Estimated by a model fitted to DFT

compound; method; remark; work of separation [J m⁻²]
Pnma Ir2Si (010) deposited on Fd-3m LuRh2 (110); surrogate r²SCAN+rVV10; -; 4.42
Pnma IrGe(001) on I41/a SrMoO4(001); surrogate r²SCAN+rVV10; this method failed a lab check: work of separation; 0.62
P6_3/mmc Ru (10-11) deposited on P6_3/mmc LiO (0001); surrogate r²SCAN+rVV10; this method failed a lab check: work of separation; 0.97
Fd-3m ZrMo2 (100) deposited on Pnnm PtGe2 (110); surrogate r²SCAN+rVV10; -; 3.72
C2/m TaAs2 (10-1) deposited on P-3m1 SiTe2 (0001); surrogate r²SCAN+rVV10; -; 0.35
C2/m Pt3Si (110) deposited on Cmc2_1 Ca3Ti2O7 (110); surrogate r²SCAN+rVV10; this method failed a lab check: work of separation; 1.32
P4/mbm Nb3Si2 (100) deposited on P4_12_12 SiO2 (001); surrogate r²SCAN+rVV10; this method failed a lab check: work of separation; 2.75
I4/mmm NbPd3 (112) deposited on Fm-3m AcH2 (111); surrogate r²SCAN+rVV10; -; 2.57
I41md NbP(001) on I4/mmm La2BiO2(103); surrogate r²SCAN+rVV10; -; 2.35
P63/mmc Zr(0001) on I41/amd Mo2N(101); surrogate r²SCAN+rVV10; -; 4.51
Pm-3m PrHg (110) deposited on Fm-3m MgO (100); surrogate r²SCAN+rVV10; this method failed a lab check: work of separation; 0.61
P6_3/mmc Ta2AlC (0001) deposited on Pm-3m SmRh (111); surrogate r²SCAN+rVV10; -; 4.11
Pnma SrRuO3 (010) deposited on Pm-3m VIr3 (100); surrogate r²SCAN+rVV10; -; 4.78
C2/c Ta6S(10-1) on P42/nmc HfO2(100); surrogate r²SCAN+rVV10; this method failed a lab check: work of separation; 1.95
Fd-3m PrMg2(100) on P4/mmm FePt(001); surrogate r²SCAN+rVV10; -; 3.87
P2_1/m Ta2Se3 (10-1) deposited on Pbca HfO2 (001); surrogate r²SCAN+rVV10; this method failed a lab check: work of separation; 0.45
Pm-3m ScAl3 (111) deposited on Ibam Ba2ZnSb2 (010); surrogate r²SCAN+rVV10; this method failed a lab check: work of separation; 0.92
Fd-3m MgCu2 (100) deposited on Im-3m Li (100); surrogate r²SCAN+rVV10; -; 2.03
Pm-3m HoHg (111) deposited on P4_2/mnm GeO2 (101); surrogate r²SCAN+rVV10; this method failed a lab check: work of separation; 3.76
Fm-3m Pd(100) on Fm-3m K2PdCl6(100); surrogate r²SCAN+rVV10; this method failed a lab check: work of separation; 0.59
R-3m Ba2PCl (0001) deposited on C2/c Y2SiO5 (11-1); surrogate r²SCAN+rVV10; -; 0.68
Pmmn Cu3Al (100) deposited on P-3m1 Ti2O (0001); surrogate r²SCAN+rVV10; -; 3.96
Pm-3m Sr3SnO(100) on P63/mmc Zn(0001); surrogate r²SCAN+rVV10; -; 1.34
I4/mcm CoSn2 (101) deposited on Fm-3m Cu (110); surrogate r²SCAN+rVV10; -; 2.31